# Estimates from a network trained on simulations for materials that may not exist

* rhombohedral LaCuO₂(11-20)/yellow TlI(001) junction, coincidence cell 2: ML-r²SCAN+rVV10 with HSE06 band edges valence offset (film less substrate) -0.27 eV
* Mg(0001) on a β-gallia-type Al₂O₃(100) substrate: ML-r²SCAN+rVV10 with HSE06 band edges electron barrier 2.04 eV